Estimates, from a fitted model

# ML-estimated band gap [eV]; ML-estimated hardness [GPa]; ML-estimated formation energy [eV/atom]; ML-estimated heat conductivity [W/(m K)]; ML-estimated bulk modulus [GPa]
MgCd2P2: 1.3 2.35 -0.43 2.32 64
Nb6PSb3O25: 3.6 7.7 -2.42 2.46 114
Nb2W2O9: 1.1 11.9 -2.50 4.32 203
Ba2YVO6: 2.7 7.0 -3.29 3.01 112
Sr0.01Pb0.99SbO2Br: 2.7 1.26 -1.33 0.81 46.4
Nb2Tl4Te11: 0.57 1.09 -0.31 0.73 22.4
ScAsSe3: 1.1 1.60 -0.99 1.72 34.6
Tl0.05Na0.95SmS2: 3.3 2.03 -2.03 2.18 45.5
Fe2Cu0.02Cd0.98O4: 1.9 6.8 -1.60 6.3 164
Ca10Si16(Al2O17)3: 7.8 9.5 -3.36 3.13 132
PbFe2(Sb2O7)2: 2.2 9.4 -1.61 5.1 157
Cs2AgBi0.2Sb0.8Br6: 2.1 0.77 -1.23 0.358 22.8
Cs2AgAuCl5.98Br0.02: 1.7 0.95 -1.26 0.64 18.5
Ba2BeMoO6: 2.6 10.1 -2.85 3.07 128
monoclinic Cu3AsO3Se (Cm, no. 8): 1.3 3.22 -0.71 1.50 75
BFe2As3O12: 3.1 7.2 -1.66 4.63 67